Surrogate-model predictions

the Zn(0001)/WSi₂(101) interface was studied in ML-r2SCAN+rVV10 (remark: this method has passed no lab check, and failed one on pairs that react), where its ideal work of separation equals 1.87 J/m^2.